ML estimates for possibly hypothetical materials (not first-principles results)

ML-r2SCAN gives Ba2 Ca3 Mg1 Zn1 (space group P-3) an interband ε2 at 2 eV of 6.8.
ML-r2SCAN predicts that Au12 Ge3 P1 (space group P4/mmm) has an interband ε2 at 2 eV of 17.3.
ML-r2SCAN predicts that Ba1 Pd4 Si2 (space group P42/mnm) has an interband ε2 at 2 eV of 15.6.
ML-r2SCAN gives NiAu5Sn2 (space group Cmcm) an interband ε2 at 2 eV of 20.5.
ML-r2SCAN predicts that Ti2Ni2Cu2InGa (space group P-4m2) has an interband ε2 at 2 eV of 13.6.
ML-r2SCAN predicts that Ag2 Mg2 Pr1 Sn2 (space group R3m) has an interband ε2 at 2 eV of 20.3.
ML-r2SCAN predicts that Gd8 Ni12 Pd1 Sb9 (space group P63mc) has an interband ε2 at 2 eV of 17.0.
ML-r2SCAN gives Ag6 Ca5 Sr1 (space group Cmmm) an interband ε2 at 2 eV of 8.9.